{"compound": "Ga9Nd2Pt3Zr", "space_group": "No. 160", "method": "ML-r²SCAN", "resistivity at 300 K [μΩ cm]": 41.0}
{"compound": "NSnTm3", "space_group": "No. 189", "method": "ML-r²SCAN", "resistivity at 300 K [μΩ cm]": 41.4}
{"compound": "B5BeMg2", "space_group": "No. 166", "method": "ML-r²SCAN", "resistivity at 300 K [μΩ cm]": 7.8}
{"compound": "AlIr4", "space_group": "No. 87", "method": "ML-PBEsol", "resistivity at 300 K [μΩ cm]": 40.6}
{"compound": "PtSbTe", "space_group": "No. 31", "method": "ML-r²SCAN", "resistivity at 300 K [μΩ cm]": 30.4}
{"compound": "Ag2Au3Cd4Se2", "space_group": "No. 191", "method": "ML-PBEsol+SOC", "resistivity at 300 K [μΩ cm]": 21.6}
{"compound": "CaLaSn6", "space_group": "No. 123", "method": "ML-r²SCAN", "resistivity at 300 K [μΩ cm]": 28.9}
{"compound": "CGeHf3", "space_group": "No. 63", "method": "ML-r²SCAN", "resistivity at 300 K [μΩ cm]": 28.7}
{"compound": "ScFe6In6", "space_group": "P6/mmm", "method": "ML-PBEsol", "resistivity at 300 K [μΩ cm]": 60}
{"compound": "Ti4Mn7Bi2Sb4", "space_group": "Pmmn", "method": "ML-r²SCAN", "resistivity at 300 K [μΩ cm]": 106}
{"compound": "In8Sn2Zn", "space_group": "No. 12", "method": "ML-r²SCAN", "resistivity at 300 K [μΩ cm]": 25.5}
{"compound": "Bi4Hg4K3", "space_group": "No. 12", "method": "ML-r²SCAN", "resistivity at 300 K [μΩ cm]": 147}
{"compound": "La3ScNi6", "space_group": "R3m", "method": "ML-PBEsol+SOC", "resistivity at 300 K [μΩ cm]": 83}
{"compound": "Au2Ca8Ga", "space_group": "No. 8", "method": "ML-PBEsol+SOC", "resistivity at 300 K [μΩ cm]": 77}
{"compound": "Co9ThZr2", "space_group": "No. 156", "method": "ML-r²SCAN", "resistivity at 300 K [μΩ cm]": 97}
{"compound": "AgCr3S6Te2Ti", "space_group": "No. 63", "method": "ML-r²SCAN", "resistivity at 300 K [μΩ cm]": 120}